Crystal & Symmetry & System & Functional & Remark & Result \\
\hline
CaCuMgVSe4 & P1 & V and Se on each other's sites, charge: 0 & ML-r²SCAN & - & energy required to interchange two atoms on nearby lattice sites 4.88 eV \\
Zr$_{5}$SiC$_{2}$ (001) surface & Cmcm, orthorhombic & - & ML-r²SCAN & - & specific surface energy 1.92 J/m² \\
NZP-type SrZr$_{4}$(PO$_{4}$)$_{6}$ & - & neutral P vacancy, P-rich & ML-r²SCAN & - & energy of formation 13.13 eV \\
Na$_{2}$AsTe$_{3}$O$_{12}$ & R$\bar{3}$m, rhombohedral & - & ML-r²SCAN & - & bare plasma frequency ω$_{pl}$ 1.59 eV \\
hexagonal Si$_{3}$N$_{4}$(10$\bar{1}$0) with a SrSn(010) overlayer & - & - & ML-r²SCAN+rVV10 with HSE06 band edges & this method failed a lab check & electron Schottky barrier 3.31 eV \\
HgCd$_{3}$Se$_{4}$ & P$\bar{4}$m2, tetragonal & Ti incorporated on the Hg sublattice & ML-r²SCAN with HSE06 band edges & further charges may be stable & transition level ε(+1/0) measured from the VBM 0.99 eV \\
SrIr$_{7}$ (110) surface & Fm$\bar{3}$m, cubic & - & ML-r²SCAN & - & NH$_{3}$ adsorption energy using the regularized-restored SCAN (r²SCAN) functional -1.19 eV \\
Ca2GdVO6 & Cmc21 & interstitial Cu & ML-HSE06 & further charges may be stable & transition level ε(+1/0) measured from the VBM 3.44 eV \\
MnSiS$_{4}$ & C2/m, monoclinic & neutral Si vacancy, Si-rich & ML-r²SCAN+rVV10 & - & energy of formation 4.54 eV \\
non-crystalline gallium-germanium-silicon-sulfur (62 at.% Ga, 13 at.% Ge, 4 at.% Si and 21 at.% S) & - & - & ML-r²SCAN with HSE06's shift & a learned potential made the glass; this method failed a lab check & estimated E$_{Tauc}$ 0.86 eV \\
non-crystalline Si-Na-B-O (cation ratio Si:Na:B = 47:30:23) & - & - & ML-r²SCAN & a learned potential made the glass & static k value 5.07 \\
amorphous As56Mg29Ti15 oxide & - & - & an ML model of a learned potential & - & mass per unit volume 3.66 g/cm^3 \\
Lu$_{6}$Mn$_{5}$O$_{15}$ & C2/c, monoclinic & - & ML-r²SCAN+U & - & electron effective mass 4.0 m0 \\
Ta4Si3 & I-43d & (110) surface & ML-r²SCAN & - & vacuum work function 4.20 eV \\
La$_{5}$Y$_{11}$O$_{24}$ & P1, triclinic & - & ML-r²SCAN & - & E$_{f}$ -3.82 eV per atom \\
SrAg$_{9}$Zn$_{3}$ (10$\bar{1}$) surface & C2/m, monoclinic & - & ML-r²SCAN+rVV10 & - & specific surface energy 1.13 J/m² \\